It is known that Sr3MoS6 has an ML-estimated linear coefficient of thermal expansion of 10.9 10⁻⁶/K.
It is known that Rb2AgBiCl6 [Fm-3m] has an ML-estimated elastic stiffness c_11 of 42.3 GPa.
It is known that Si2Se3 has an ML-estimated band gap of 2.9 eV.
It is known that iridium(III) iodide has an ML-estimated Debye temperature of 125 K.
It is known that K3CrBrO4 has an ML-estimated static dielectric constant of 5.4.
It is known that tetragonal YRu2W2 (P4/m, No. 83) has an ML-estimated c-axis length of 4.39 angstroms.
It is known that CrAsSe3 has an ML-estimated thermal conductivity of 0.021 W/(cm K).
It is known that CsOs2Sn2 has an ML-estimated electron work function of 1.59 electron volts.